Estimates, from a fitted model

Columns: ML-estimated melting point [K]; ML-estimated Youngs modulus [GPa]; ML-estimated Debye temperature θ_D [K]
ZrCu2, 1300 119 310
K3PrBr6, 910 18.0 150
Tm26In9Co8, 1200 90 210
I2MoBr6, 430 15.0 110
orthorhombic Ba2In (Pnma), 960 21.3 130
Cs2HfBr6, 1100 17.6 120
Cu6Co2SnS8, 1100 79 310
AgBiS1.98Se0.02, 1000 44.3 180
hexagonal Fe7Ge3 (P63mc), 1300 141 360
MgRuI6, 640 20.0 120
orthorhombic KTiO3 (Pbcm), 1200 80 400
Cu2.09Cd0.81Mg0.25S0.95Se4, 950 49.6 220
Cs9Ta3Sb2Se6S9, 1100 22.7 130
Er26In9Si8, 1700 123 270
Sr12Ga14O33, 1900 112 390
Na9Eu3TcCl22, 790 24.5 200
YTl9Te6, 960 37.8 120
GaH, 390 45.0 290
Tb3Zn9Si3Ru2, 1400 160 340
SrYbRh2, 1400 80 200
CsBiO2, 1000 30.7 150
Rb9Nd3Gd2GeI20, 910 16.8 120
Cd0.83Sr0.17F2, 1300 79 320
ZnIn, 470 29.7 170